Surrogate-model predictions

HfO2 [Pca21], (Mn_i–Co_i) defect complex by ML-estimated HSE06 -> E_bind (> 0 is attractive) for neutral pair from neutral constituents 0.58 eV
c-BN, (Sn_B–Mo_B) defect complex by ML-HSE06 -> E_bind (> 0 is attractive) for (Mo_B-Sn_B)²⁻ formed from Mo_B¹⁻ + Sn_B¹⁻ 1.25 eV
cubic AsGa, (Li_i–Nb_Ga) defect complex by ML-HSE06 -> E_bind (> 0 is attractive) for n-type limit, EF = Ec 0.19 eV
2H-MoS2, (Ni_i–N_S) defect complex by ML-HSE06 -> E_bind (> 0 is attractive) for (N_S-Ni_i)⁰ formed from N_S¹⁻ + Ni_i¹⁺ 0.9 eV
zinc-blende ZnSe [#216], complex of a K atom occupying a Zn lattice site and a Ga atom occupying a Zn lattice site by ML-estimated HSE06 -> E_bind (> 0 is attractive) for neutral pair from neutral constituents 2.88 eV
2H-Se2W, vanadium in an interstitial position neighboring Li in an interstitial position by ML-HSE06 -> E_bind (> 0 is attractive) for (Li_i-vanadium_i)¹⁺ formed from Li_i¹⁺ + vanadium_i⁰ 0.14 eV
beta-CSi, (V_Si–Te_C) defect complex by estimated HSE06 -> E_bind (> 0 is attractive) for (Te_C-V_Si)¹⁺ formed from Te_C²⁺ + V_Si¹⁻ 4.27 eV
wurtzite AlN, (S_N–Fe_Al) defect complex by ML-predicted HSE06 -> E_bind (> 0 is attractive) for p-type limit, EF = Ev -0.16 eV
c-In2O3, (Ti_In–S_O) defect complex by ML-HSE06 -> E_bind (> 0 is attractive) for (S_O-Ti_In)⁵⁺ formed from S_O⁴⁺ + Ti_In¹⁺ -0.59 eV
θ-Al2O3, (Ca_Al–Be_Al) defect complex by estimated HSE06 -> E_bind (> 0 is attractive) for (Be_Al-Ca_Al)¹⁻ formed from Be_Al⁰ + Ca_Al¹⁻ 0.58 eV
α-quartz O2Si, (F_i–V_Si) defect complex by ML-HSE06 -> E_bind (> 0 is attractive) for (V_Si-F_i)³⁻ formed from V_Si²⁻ + F_i¹⁻ 0.16 eV
argutite (GeO2), (H_i–Sn_Ge) defect complex by estimated HSE06 -> E_bind (> 0 is attractive) for (Sn_Ge-H_i)¹⁺ formed from Sn_Ge⁰ + H_i¹⁺ 0.01 eV
wurtzite BeO, (H_i–W_Be) defect complex by ML-estimated HSE06 -> E_bind (> 0 is attractive) for (W_Be-H_i)³⁻ formed from W_Be²⁻ + H_i¹⁻ 0.25 eV
wurtzite GaN, (C_Ga–As_Ga) defect complex by ML-predicted HSE06 -> E_bind (> 0 is attractive) for p-type limit, EF = Ev -0.28 eV
beta-Ga2O3 [C2/m], (F_i–La_Ga) defect complex by ML-estimated HSE06 -> E_bind (> 0 is attractive) for Fermi level at the host's own trapped hole's level 0.54 eV
zinc-blende InP [F-43m], (K_i–Sc_In) defect complex by ML-predicted HSE06 -> E_bind (> 0 is attractive) for neutral pair from neutral constituents 0.08 eV
hafnon (HfO4Si), (Fe_i–P_O) defect complex by ML-HSE06 -> E_bind (> 0 is attractive) for (P_O-Fe_i)⁷⁺ formed from P_O⁵⁺ + Fe_i²⁺ -1.92 eV